Properties predicted by machine learning for known or invented materials (not first-principles results):

Mg2Ti3O8 (P4332), temperature: 300 / ML-r2SCAN / average lattice thermal conductivity κL at 300 K without isotope scattering (Boltzmann transport equation, r2SCAN): 9.1 W/m·K
Au3Cu3La3Nd3S17 (P312), 300 K / ML-r2SCAN / isotopically pure lattice thermal conductivity: 1.20 W/m·K
CdCu3GeS10Tl2Y3 (Pmn21), temperature: 300 / ML-r2SCAN / average lattice thermal conductivity κL at 300 K without isotope scattering (Boltzmann transport equation, r2SCAN): 0.55 W/m·K
Fe2OS3Sn (Ama2), 300 K / ML-r2SCAN / isotopically pure lattice thermal conductivity: 1.72 W/m·K